Learned estimates of DFT results for real and hypothetical materials:

With ML-r2SCAN, we obtain for Na3Ba2NbN4 (C2/c) (remark: without LO-TO splitting) an ω$_{max}$(Γ) of 773 1/cm.